Surrogate-model predictions for possibly hypothetical materials (not first-principles results):

crystal & space group & theory & predicted band gap [eV] \\
\hline
Li4N8U3Zn & #166 & ML-HSE & 2.3 \\
C16CuLi31N32 & #121 & ML-HSE & 4.2 \\
Mg2Ni9Sr & #35 & ML-HSE & 0.0 \\
Rb2LaNb2O7Cl & P4/mmm & ML-PBE0 & 3.9 \\
AsMo2Sb4Te2W & #139 & ML-HSE & 0.8 \\
CaIn4Se8Sr & #70 & ML-HSE & 2.2 \\
In3Li3Se4SiTe4 & #7 & ML-DD-r2SCANH with spin-orbit coupling & 2.7 \\
As2SbSe2 & R-3m & ML-HSE06 with spin-orbit coupling & 0.0 \\
AlIrCu & Pmmn & ML-HSE & 0.0 \\
Al2Ba3O12Sr4Zn2 & #2 & ML-HSE & 4.9 \\
ZnF2 (zinc(II) fluoride) & #36 & ML-HSE06+D3 & 6.1 \\
NaCaReCl6 & Cc & ML-HSE & 1.8 \\
Al2Se & #13 & ML-HSE & 0.0 \\
Ba2LaO6Sb & #225 & ML-HSE & 5.7 \\
Sr2W2O7 & P-1 & ML-HSE & 1.4 \\
Ca6O8Zr & #65 & ML-HSE & 5.6 \\